# ML estimates for real and hypothetical materials

Calculations on the (11-20) surface of Fe2(SO4)3 (R3m) (from the bulk band edges) with ML-r2SCAN+U yield an ionization potential (IP) of 9.7 eV.

With ML-HSE06 hybrid DFT, we obtain for the (131) surface of Bi2Rb3SbTe6 (C2/m) (from the bulk band edges) an ionization potential (IP) of 4.7 eV.